Values estimated by a neural network for known or invented materials

* Rh(001) on top of corundum-type Ga₂O₃(011̄2): ML-r²SCAN+rVV10 with HSE06 band edges electron barrier 1.6 eV
* non-crystalline WAlOx (W:Al = 52:48): ML-DFT-r2SCAN (remark: a learned potential made the glass) static dielectric constant 8
* non-crystalline aluminum strontium silicon oxide (Sr/(Al+Sr+Si) = 0.1, Si/(Al+Sr+Si) = 0.04): an ML model of a learned potential density 3.1 g/cm³
* 1L-GaTe in contact with In(101): ML-r²SCAN+rVV10 unrelaxed work of separation 0.3 J/m²
* KLaTe₂ in R3̄m, rhombohedral, Mn(Te): ML-DFT-HSE06 (remark: further charges may be stable) transition level above valence band (+1/0) 1.1 eV
* Ti₂(SO₄)₃ in P1̄, triclinic: ML-DFT-r2SCAN electronic permittivity by r2SCAN 3.1
* Ta3Au on GaN(10-10): ML-r²SCAN with HSE06 band edges (remark: this method failed a lab check) electron barrier 0.7 eV
* KTi(HPO₃)₂ in Cmc2₁, orthorhombic, V(K)×, K-rich: ML-r²SCAN+U defect formation energy 3.2 eV
* Ba₄SrLiCu₂Se₄O₁₀ in P1̄, triclinic, at 300 K: ML-DFT-r2SCAN isotopically pure lattice thermal conductivity 1.2 W/(m K)
* AlAsP (50% P)/Al₀.₆₂₅Ga₀.₃₇₅As₀.₁₂₅P₀.₈₇₅ heterostructure (substrate: In₀.₀₆₂₅Al₀.₉₃₇₅P(001)): ML-HSE06 + SOC (remark: this method failed a lab check) hole barrier from the first layer into the second 0.0 eV
* interface between Ta₀.₉Ge₀.₁O₂.₄₅ and Si₃Ge: ML-r²SCAN with hybrid band edges (remark: a learned potential made the glass; this method failed a lab check) electron barrier 0.9 eV
* In0.125Al0.4375Ga0.4375N/GaN on AlN(0001): ML-HSE06 + SOC (remark: this method failed a lab check) electron barrier from the first layer into the second 0.0 eV
* C₁₆H₁₆CaO₅S in Cmc2₁, orthorhombic: ML-r²SCAN+rVV10 bulk modulus 16 GPa
* I4/mmm In(101) on Pmc21 AlInN2(110) [wurtzite (10-10)]: ML-r²SCAN+rVV10 with HSE06 band edges (remark: this method failed a lab check) electron barrier 0.4 eV
* LT-TbTiGe, (001) surface plane: ML-DFT-r2SCAN surface energy 0.8 J/m²
* CaRuSi₃ in I4mm, tetragonal: ML-DFT-r2SCAN plasma frequency 4.6 eV
* melilite-type Ba₂MgGe₂O₇, C(O): ML-DFT-HSE06 (remark: further charges may be stable) transition level above valence band (0/-1) 3.5 eV
* MgZrN2 in R-3m, temperature: 300: ML-DFT-r2SCAN mean lattice thermal conductivity with one isotope of each element at 300 K by the Boltzmann equation in r2SCAN 16 W/(m K)
* 1L-TiS₃ in contact with Ir(110): ML-r²SCAN+rVV10 with HSE06 band edges (remark: this method failed a lab check) electron barrier 0.2 eV
* Ca6Al2Fe3Cu5N3O14 in C2/m: ML-r²SCAN and PBEsol+U static permittivity 19
* Na₃Cu₂FeO₆ in C2/m, monoclinic: ML-r²SCAN+U hole mass 4 m_e
* FeMn2Se6 in I-4c2: ML-r²SCAN+U predicted band gap 0.0 eV
* fluorapatite (Ca₅(PO₄)₃F), Ca diffusing interstitially, ion charge: 2, path: the easiest: ML-r²SCAN on a learned potential's paths migration barrier 1.2 eV
* Sc₂FeCo in Amm2, orthorhombic: ML-DFT-r2SCAN energy of formation -0.1 eV per atom